Estimates, from a fitted model

Columns: ML-estimated formation energy [eV/atom]; ML-estimated volume per atom V₀ [Å³/atom]
Np6V2Nb5: -0.02 20.4
AmI0.15Cl2.85: -2.35 25.6
U3Fe3Ag2Bi2S16: -0.88 21.7
ThRu2Pt2O10: -1.53 11.55
Cs2PoBr0.59Cl5.41: -1.53 33.0
ZrTh0.59Ag2.41: -0.17 20.5
PaAl13: -0.12 17.89
LuNpCu6S5Br5: -0.98 22.4
Nd4U7: 0.01 26.0
Zr2ThO6: -3.92 12.94
USn5 [P6/mmm]: -0.23 25.7
UPt5: -0.51 17.29
PoS2: -0.05 25.9
UTiO5: -3.23 14.18
U2SiH4Se10: -0.68 23.3
UPb2: -0.15 28.0
KThO3: -3.26 17.34
CaUBa2O6: -3.43 16.24
UGe: -0.50 22.8
U0.67Ti2.33O6: -3.38 11.55
KAcF4: -4.04 17.28
Mg3U5 [I4/mcm]: 0.04 23.9
Tb2.91Th0.09Fe5O12: -2.59 12.02
GdTh3N5: -1.85 16.53
Np4O7: -3.63 14.02
PaI5: -1.01 43.4
UMn2O6: -2.64 11.76
NpCO4: -2.57 12.65
UMo2: 0.04 18.55
Na2USe4: -1.26 27.0
Np2S5: -1.55 20.9
CaThF6: -4.33 13.59